Surrogate-model predictions

Task: estimate the surrogate r2SCAN+rVV10 result for Fm-3m Co2FeAl(110) deposited on Cmcm Sr2Ta2O7(010) (remark: this method failed a lab check: work of separation).
Answer: work of separation 0.76 J/m²